# Surrogate-model predictions for materials that may not exist (not calculations)

We ran ML-r2SCAN on LiNbO3 (Pbcm) (at 300 K) and found that its monoisotopic lattice thermal conductivity is 3.8 W/(m K).
We ran ML-r2SCAN on NaScS2 (R-3m, rhombohedral) (at 300 kelvin) and found that its monoisotopic lattice thermal conductivity is 5.8 W/(m K).
We ran ML-r2SCAN on Ba2PtO4 (P4122) (temperature: 300) and found that its average lattice thermal conductivity κL at room temperature without isotope scattering (Boltzmann transport equation, r2SCAN) is 2.40 W/(m K).
When Cu3NbSe2S2 (Cmm2, orthorhombic) (at 300 kelvin) is calculated with ML-r2SCAN, the monoisotopic lattice thermal conductivity is 5.4 W/(m K).
We ran ML-r2SCAN on K2Ni(SO4)2 (R3) (at 300 K) and found that its monoisotopic lattice thermal conductivity is 1.46 W/(m K).
When Ca4UPt2WO12 (P-1, triclinic) (at 300 kelvin) is calculated with ML-r2SCAN+U, the monoisotopic lattice thermal conductivity is 4.9 W/(m K).
We ran ML-r2SCAN on Ba4BeSe5 (R3m, rhombohedral) and found that its average lattice thermal conductivity κL at room temperature without isotope scattering (Boltzmann transport equation, r2SCAN) is 1.43 W/(m K).
When SrCuZr4O10 (P4/ncc) (at 300 K) is calculated with ML-r2SCAN, the monoisotopic lattice thermal conductivity is 3.21 W/(m K).
We ran ML-r2SCAN+rVV10 on ZrSeO2 (P21/m, monoclinic) (at 300 kelvin) and found that its monoisotopic lattice thermal conductivity is 10.8 W/(m K).
We ran ML-r2SCAN on In4RhBr4 (C2/c, monoclinic) (at 300 kelvin) and found that its monoisotopic lattice thermal conductivity is 0.55 W/(m K).
When Cs2K2HfO4 (C2/m, monoclinic) (at 300 kelvin) is calculated with ML-r2SCAN, the monoisotopic lattice thermal conductivity is 0.88 W/(m K).
When Cu3LiIn2O8 (R-3m, rhombohedral) (at 300 kelvin) is calculated with ML-r2SCAN+U, the monoisotopic lattice thermal conductivity is 9.2 W/(m K).
We ran ML-r2SCAN on Sr2Ga2S5 (Pbca) (at 300 K) and found that its monoisotopic lattice thermal conductivity is 1.44 W/(m K).
We ran ML-r2SCAN+rVV10 on BiBr (C2/m, monoclinic) (at 300 kelvin) and found that its monoisotopic lattice thermal conductivity is 0.89 W/(m K).
When Zn3MnS4 (P2/c) (at 300 K) is calculated with ML-r2SCAN, the monoisotopic lattice thermal conductivity is 10.8 W/(m K).
We ran ML-r2SCAN on CuInGeS4 (I-4, tetragonal) (at 300 kelvin) and found that its monoisotopic lattice thermal conductivity is 7.5 W/(m K).
When K3RuO3 (P42/mnm) is calculated with ML-r2SCAN+rVV10, the average lattice thermal conductivity κL at room temperature without isotope scattering (Boltzmann transport equation, r2SCAN) is 1.45 W/(m K).
We ran ML-r2SCAN on Mg3Mn3Sb4 (R-3) (temperature: 300) and found that its average lattice thermal conductivity κL at room temperature without isotope scattering (Boltzmann transport equation, r2SCAN) is 1.06 W/(m K).
When MgSeO4 (P4/nmm, tetragonal) is calculated with ML-r2SCAN, the average lattice thermal conductivity κL at room temperature without isotope scattering (Boltzmann transport equation, r2SCAN) is 5.2 W/(m K).
We ran ML-r2SCAN on Cs2PdC2 (P-3m1) (at 300 K) and found that its monoisotopic lattice thermal conductivity is 4.8 W/(m K).
When Na3LiWO5 (F-43m, cubic) is calculated with ML-r2SCAN, the average lattice thermal conductivity κL at room temperature without isotope scattering (Boltzmann transport equation, r2SCAN) is 2.61 W/(m K).
When NaH3F4 (R-3c) is calculated with ML-r2SCAN, the average lattice thermal conductivity κL at room temperature without isotope scattering (Boltzmann transport equation, r2SCAN) is 2.12 W/(m K).
We ran ML-r2SCAN+rVV10 on Tl3AsSe3 (Cm) and found that its average lattice thermal conductivity κL at room temperature without isotope scattering (Boltzmann transport equation, r2SCAN) is 0.33 W/(m K).
We ran ML-r2SCAN on SrCu2GeS4 (C2, monoclinic) and found that its average lattice thermal conductivity κL at room temperature without isotope scattering (Boltzmann transport equation, r2SCAN) is 1.26 W/(m K).